# Machine-learning estimates for materials that may not exist (not first-principles results)

We ran ML-DFT-r2SCAN on BiCd₃O₆ (R-3) and found that its Drude plasma frequency is 1.55 eV.

When AgAl3 (Pmmn) is calculated with ML-r²SCAN, from the Fermi surface, the ⟨ħω_p⟩ is 8.06 eV.

We ran ML-DFT-HSE06 on BrCl₂Er (C2/c) (remark: 4f levels left out) and found that its predicted electronic band gap is 5.52 eV.

When CsHo5S8 (C2/m) is calculated with ML-DFT-HSE06 (remark: 4f levels left out), the predicted electronic band gap is 3.01 eV.

When Ba₃CaCl₁₆CrK₅ (R-3m) is calculated with ML-r²SCAN+U+rVV10, the effective mass of holes is 9.6 m₀.

When CuGe₂Mn₃S₈ (R3m) is calculated with ML-DFT-r2SCAN (remark: without LO-TO splitting), the highest-frequency Γ mode without LO–TO splitting is 368 1/cm.

We ran ML-DFT-r2SCAN on Ba₅LaPd₄ (C2/m) and found that its predicted electronic band gap is 0.00 eV.

We ran ML-r²SCAN+rVV10 on AlF₃(01-12) [R-3c]/Sn₂S₃(101) [Pnma] (remark: this method failed a lab check) and found that its work of separation W_sep is 0.23 J/m².

We ran ML-DFT-r2SCAN on the copper–iron anti-site defect pair in Co₅CuFe₈Ti (Pccm) (charge: 0) and found that its formation energy of a pair of neighbouring anti-site defects is -0.20 eV.

When BaAgIn (Imm2) is calculated with ML-DFT-r2SCAN, the predicted electronic band gap is 0.00 eV.

When Sr18TiZn15Ga5Au (P-62m) is calculated with ML-DFT-r2SCAN, the bulk resistivity at room temperature is 126 μΩ-cm.

When Cr₉Ir₈Pt₃V₄ (P4/mmm) is calculated with ML-DFT-r2SCAN, the predicted electronic band gap is 0.00 eV.